Surrogate-model predictions

According to surrogate HSE06, a nearest-neighbor Cl_{i}–Sn_{C} pair in 4H-SiC in P63mc, hexagonal (remark: shallow levels aren't counted) has a (+/-) transition level above the valence band of 2.41 eV.

According to estimated HSE06, a nearest-neighbor Zr_{Ga}–Na_{Ga} pair in beta-Ga2O3 in C2/m, monoclinic has an association energy for Na_{Ga}′ + Zr_{Ga}^• ⇌ (Na_{Ga}-Zr_{Ga})^× (energy cost of separating the pair) of 0.67 eV.

According to estimated HSE06, a nearest-neighbor Mg_{Hf}–Li_{Hf} pair in m-HfO2 has an association energy for Li_{Hf}′ + Mg_{Hf}^× ⇌ (Li_{Hf}-Mg_{Hf})′ (energy cost of separating the pair) of 1.2 eV.

According to ML-predicted HSE06, Lu on Si's site next to Nb on Si's site in Si2N2O in Cmc21 (remark: shallow levels aren't counted) has a (0/-) acceptor level above the valence band of 4.01 eV.

According to ML-estimated HSE06, a nearest-neighbor Sb_{Si}–Pd_{Si} pair in Si-I (remark: shallow levels aren't counted) has a (0/-) acceptor level above the valence band of 1.01 eV.

At the estimated r2SCAN level, vacancy-mediated O diffusion on the As sublattice in zinc-blende GaAs (2+ charge state) shows a migration barrier of 2.48 eV.

At the ML-predicted HSE06 level, a nearest-neighbor Lu_{B}–Lu_{B} pair in h-BN shows an association energy for Lu_{B}^× + Lu_{B}^• ⇌ (Lu_{B}-Lu_{B})^• (energy cost of separating the pair) of 1.13 eV.

At the ML-predicted HSE06 level, C on O's site next to interstitial Co in monoclinic ZrO2 in P21/c shows an association energy for EF at midgap (energy cost of separating the pair) of 0.35 eV.